Neither calculated nor measured, every value below is a machine-learned model's estimate of what the named method would find. Some random noise has been added.

This section concerns a vacancy of Al next to interstitial S in theta-Al2O3 (C2/m), whose binding energy (positive if they attract) (between neutral defects) in ML-estimated HSE06 is 8.3 eV.
Our ML-estimated HSE06 estimate of the pairing energy (neutral pair from neutral constituents, energy cost of separating the pair) for interstitial Sc adjacent to interstitial Co in cubic C (Fd3̄m) is 5.15 eV.
Checked the ML-estimated HSE06 binding energy of the complex (neutral defects, positive means attraction) for C$_{Ge}$-Au$_{i}$ in Ge and got 0.7 eV.
What does ML-estimated HSE06 give for the binding energy for neutral pair from neutral constituents (> 0 is attractive) of a vacancy of Ti next to Ge on Ti's site in rutile TiO2 (P42/mnm)? 0.2 eV.
The entry for a dopant-vacancy complex of composition Sn2Te2V in Si records the ML-estimated HSE06 overall cluster binding energy (all species neutral, positive when more stable than the fully separated parts) as 7.32 eV.
This section concerns a layer of Cu(111) on a substrate of NiGe(210) (MnP type) with C at an areal density of 7.0 nm^-2 sandwiched between them (remark: not checked against measurements), whose interfacial work of separation in ML-estimated r²SCAN is 1.5 J m⁻².
Using ML-estimated r²SCAN, we find that the relaxed interfacial work of separation for Cu(111) bonded to B-terminated ZrB₂(0001) (aluminium diboride type) with 0.58 ML of Ti in between (remark: not checked against measurements) is about 3.9 J m⁻².
We report the ML-estimated HSE06 binding energy E_b (> 0 is attractive) for neutral pair from neutral constituents for an As_{Ge}-W_{i} pair in zinc-blende SiGe (atomically ordered alloy) as 0.4 eV.
Turning to the Zr_Ge–Br_Ge pair in α-germanium, the ML-estimated HSE06 binding energy (positive if they attract) (between neutral defects) amounts to 2.6 eV.
The entry for Ag(111) bonded to Nb₂O₅(111) (B-type pentoxide type) with 13.9 atoms of Mg per square nanometre in between (remark: not checked against measurements) records the ML-estimated r²SCAN relaxed interfacial work of separation as 2.04 J m⁻².
Note that the ML-estimated HSE06 binding energy (positive if they attract) (between neutral defects) for a zirconium–lanthanum defect pair (Zr_Si–La_Ge) in zinc-blende SiGe (F-43m, atomically ordered alloy) is about 2.5 eV.
For an interstitial Pt atom at the junction of GdSi₂ and Si(110) (remark: an idealized interface), we find the ML-estimated r²SCAN energy of segregation (dopant at the optimal interface site minus dopant in the semiconductor) to be -3.42 eV.
In ML-estimated HSE06, the E_bind for neutral defects (isolated defects minus complex) associated with Ag on Si's site next to S on Si's site in zinc-blende SiGe (F-43m, an ordered alloy) is 1.4 eV.
For Au(111) deposited over O at a dose of 1.0e15 cm^-2 on ReO₃(110) (rhenium trioxide type) (remark: this method has passed no lab check, and failed one on pairs that react), the ML-estimated r²SCAN+rVV10 interfacial work of separation is 0.3 J m⁻².
ML-estimated HSE06 binding energy of the complex (neutral pair from neutral constituents, > 0 is attractive) for S on O's site next to interstitial Cu in monoclinic ZrO2 (P21/c): 0.2 eV.
